formula; functional; result
I4/mmm Ba2ZrO4(001) on P63/mmc LiO(10-12); ML-r2SCAN+rVV10 with HSE06 band edges; VBM of Ba2ZrO4 relative to LiO 0.74 eV
Fddd Ag2SO4 (011)/F-43m TiNiSn (110) interface; ML-r2SCAN+rVV10 with HSE06 band edges; VBM of Ag2SO4 relative to TiNiSn -2.25 eV
F-43m BeTe(111)B on Pm-3m BaSnO3(100), fit 2; ML-r2SCAN+rVV10 with HSE06 band edges; VBM of BeTe relative to BaSnO3 2.30 eV
P4/nmm LaOF (101)/P-3m1 Ge2Sb2Te5 (0001) interface; ML-r2SCAN+rVV10 with HSE06 band edges; VBM of LaOF relative to Ge2Sb2Te5 -2.19 eV